These calculated values have been blurred a little, so none is exact

monoclinic HfO2 [P21/c], In on Hf's site next to Zr on Hf's site | approximate DFT-HSE06 | (0/−1) defect level above the top of the valence band 1.01 eV
HfZrO4 [Pc], W on Hf's site next to a vacancy of Zr, an ordered alloy | approximate DFT-HSE06 (remark: the host may rearrange around W_Hf–v_Zr(+1); a level of W_Hf–v_Zr may be missing) | (+1/0) defect level above the top of the valence band 1.28 eV
InGaZnO4 [P2/m], W on In's site next to a vacancy of Ga, an ordered alloy | approximate DFT-HSE06 (remark: W_In–v_Ga can rearrange into a lower defect) | (+2/+1) defect level above the top of the valence band -0.1 eV
GaSb (gallium(III) antimonide), (Te_Sb–V_Ga) defect complex | approximate DFT-HSE06 | (−1/−2) defect level above the top of the valence band 0.48 eV
α-quartz germanium(IV) oxide [P3_121, #152], (F_O–N_O) defect complex | approximate DFT-HSE06 (remark: F_O–N_O(+1) has rearranged away from the named sites; F_O–N_O(0) has rearranged away from the named sites) | (+1/0) defect level above the top of the valence band 1.42 eV
rutile tin(IV) oxide [P4_2/mnm, #136], (Ga_Sn–Sb_Sn) defect complex | approximate DFT-HSE06 | (+1/0) defect level above the top of the valence band 0.68 eV
corundum (aluminum(III) oxide), (Ca_Al–V_O) defect complex | approximate DFT-HSE06 (remark: at or just beyond a band edge in HSE06) | (−1/−2) defect level above the top of the valence band 8.39 eV
h-BN [P63/mmc], O on N's site next to Si on B's site | approximate DFT-HSE06 | (+2/+1) defect level above the top of the valence band 2.21 eV